# Output of a DFT surrogate for known or invented materials

Calculations on Ca-terminated CaSnO₃(010) with a NiAl(110) overlayer with ML-r2SCAN+rVV10 with HSE06 band edges yield an electron barrier of 0.24 eV.

With ML-r2SCAN+rVV10 with HSE06 band edges, we obtain for Pd(111) on Mg2SiO4(100) (olivine structure) an electron barrier of 4.12 eV.

Calculations on LaPO₄(010) with a CuZn(110) overlayer with ML-r2SCAN+rVV10 with HSE06 band edges yield an electron barrier of 3.58 eV.

Calculations on Tl(0001) on AlPO4(10−12) (berlinite structure) with ML-r2SCAN+rVV10 with HSE06 band edges yield an electron barrier of 2.04 eV.

With ML-r2SCAN+rVV10 with HSE06 band edges, we obtain for Pd(111) on BN(110) (zinc blende structure) an electron barrier of 3.16 eV.

Calculations on Pb(111) on In2O3(01−12) (corundum structure) with ML-r2SCAN+rVV10 with HSE06 band edges yield an electron barrier of -0.23 eV.

Calculations on SnO₂(110) with a Ni(111) overlayer with ML-r2SCAN+rVV10 with HSE06 band edges yield an electron barrier of -0.07 eV.

With ML-r2SCAN+rVV10 with HSE06 band edges, we obtain for rutile-structured TiO₂(110) with a Pt(001) overlayer an electron barrier of 0.69 eV.

Calculations on AlF₃(101̄0) with a Sn(100) overlayer with ML-r2SCAN+rVV10 with HSE06 band edges yield an electron barrier of 1.94 eV.

Calculations on Os(0001) on SiO2(001) (α-cristobalite structure) with ML-r2SCAN+rVV10 with HSE06 band edges yield an electron barrier of 3.68 eV.

With ML-r2SCAN+rVV10 with HSE06 band edges, we obtain for Ir(001) on Ca-ended CaTiO3(010) (orthorhombic perovskite structure) an electron barrier of 1.22 eV.

Calculations on Sc₂O₃(110) with a Ti(0001) overlayer with ML-r2SCAN+rVV10 with HSE06 band edges yield an electron barrier of 1.14 eV.